Estimates for ideal, clean interfaces

At the ML-estimated r2SCAN+rVV10 level, rhombohedral Ni3C(01-12) on top of cubic KBr(110) (remark: this method failed a lab check: work of separation) shows a work of separation of 0.8 J m⁻².
At the ML-estimated r2SCAN+rVV10 level, I-4 Cu2ZnGeTe4(001) on F-43m ZrCoBi(100) shows a work of separation of 2 J m⁻².
At the ML-estimated r2SCAN+rVV10 level, P-62m Pd2Si(0001) on Fm-3m K2SiF6(111) (remark: this method failed a lab check: work of separation) shows a work of separation of 0.3 J m⁻².
According to ML-estimated r2SCAN+rVV10, WC-type MoP(0001) on top of cubic C(111) (remark: this method failed a lab check: work of separation) has a work of separation of 6 J m⁻².
At the ML-estimated r2SCAN+rVV10 level, P63/mmc TaS2(0001) on P-6m2 LiPd(10-10) shows a work of separation of 2.1 J m⁻².
According to ML-estimated r2SCAN+rVV10, fcc Rh(100) on top of hexagonal LaZn5(11-21) has a work of separation of 4.2 J m⁻².
At the ML-estimated r2SCAN+rVV10 level, tetragonal CaHCl(001) on top of hexagonal Si3N4(10-10) shows a work of separation of 0.5 J m⁻².
At the ML-estimated r2SCAN+rVV10 level, hexagonal Ti(0001) on top of tetragonal NiF2(110) (remark: this method failed a lab check: work of separation) shows a work of separation of 1.7 J m⁻².